Estimates for ideal, clean interfaces

At the ML-predicted r2SCAN+rVV10 level, Ta(110) in contact with NiSi(210) (remark: this method has passed no lab check, and failed one on pairs that react) shows a work of separation of 4.24 J/m².
At the ML-predicted r2SCAN+rVV10 level, face-centered cubic Au(111) deposited on fcc Cu(100) shows a work of separation of 3.04 J/m².